Within ML-r2SCAN+rVV10, the (20-1) surface of Ni3Ga5GeSe12 (Cm) is found to have an ionization potential (IP) of 5.13 eV.
the (130) orthorhombic CuNaSe4Y2 surface (Cmcm) (from the bulk band edges) was studied in ML-HSE06 hybrid DFT, where its ionization potential (IP) equals 5.00 eV.